Compound & Symmetry & System & Theory & Remark & Result \\
\hline
In$_{0.3125}$Ga$_{0.6875}$As$_{0.75}$Sb$_{0.25}$/In$_{0.6875}$Ga$_{0.3125}$As$_{0.5625}$P$_{0.4375}$ heterostructure, pseudomorphic on InP(001) & - & - & ML-HSE06 + SOC & this method failed a lab check & conduction band lineup (In$_{0.6875}$Ga$_{0.3125}$As$_{0.5625}$P$_{0.4375}$ measured from In$_{0.3125}$Ga$_{0.6875}$As$_{0.75}$Sb$_{0.25}$) -0.02 eV \\
Sr$_2$(NbO$_4$)Br & Imm2, no. 44 & - & ML-r2SCAN meta-GGA & - & static dielectric constant κ 12.3 \\
AlLaO$_x$N$_y$ glass (Al:La = 55:45, O:N = 70:30) & - & - & ML-r²SCAN+rVV10 & a learned potential made the glass & Young's modulus E 104 GPa \\
PrB$_2$O$_4$Br & P$\bar{1}$, no. 2 & - & ML-HSE06 hybrid DFT & - & high-frequency dielectric constant ε$_∞$ 3.22 \\
Mg$_2$Cd$_3$TeS$_4$ & I$\bar{4}$m2, no. 119 & Al$_{Mg}$ center & ML-HSE06 hybrid DFT & further charges may be stable & (0/+1) CTL above the VBM 1.71 eV \\
potassium thallium copper oxide (K$_3$TlCu$_2$O$_4$) & R$\bar{3}$m, no. 166 & (10$\bar{1}$7) surface plane & ML-r²SCAN+U & - & valence band maximum below the vacuum level 3.39 eV \\
calcium silver scandium sulfide (CaAgScS$_3$) & P2$_1$/m, no. 11 & Ag$_{Ca}$ center, under the most favorable growth conditions for the defect & ML-r²SCAN with HSE06 band edges & further charges may be stable & formation energy (E$_F$ = E$_g$/2) -0.03 eV \\
Ni-Cr-Sn compound Ni$_2$CrSn & Im$\bar{3}$m, no. 229 & - & ML-r2SCAN meta-GGA & - & estimated E$_g$ 0.00 eV \\
bismuth palladium oxide (Bi$_4$PdO$_7$) & C2/m, no. 12 & (100) surface plane, from the bulk band edges & ML-HSE06 hybrid DFT & - & valence band maximum below the vacuum level 4.80 eV \\
Zr$_5$Ta$_5$NiC$_3$N$_2$ & R$\bar{3}$m, no. 166 & - & ML-r2SCAN meta-GGA & - & free-carrier plasma frequency 2.86 eV \\
manganese iron titanium sulfide (MnFeTiS$_4$) & Cm, no. 8 & - & ML-r2SCAN meta-GGA & without LO-TO splitting & highest Γ-point phonon frequency 364 cm^-1 \\
CuMn$_2$(VO$_4$)$_3$ & P$\bar{1}$, no. 2 & T = 300 K & ML-r²SCAN+U & - & lattice thermal conductivity without isotope scattering 2.07 W/m·K \\
Mg5Ru6Ga & Cmmm & - & ML-r2SCAN meta-GGA & - & ΔH$_f$ -0.01 eV atom⁻¹ \\
Te$_{0.73}$Y$_{0.15}$Nb$_{0.12}$O$_{1.985}$ glass & - & - & ML-r²SCAN with HSE06's shift & a learned potential made the glass; this method failed a lab check & estimated optical band gap E$_g$ from the Tauc plot 3.67 eV \\
Ca-Pd-Ga compound Ca$_2$Pd$_2$Ga & C2/c, no. 15 & - & ML-r2SCAN meta-GGA & - & ΔH$_f$ -0.78 eV atom⁻¹ \\
In$_{67}$Si$_{31}$Te$_2$ glass & - & - & ML-r²SCAN with HSE06's shift & a learned potential made the glass; this method failed a lab check & estimated optical band gap E$_g$ from the Tauc plot 0.64 eV \\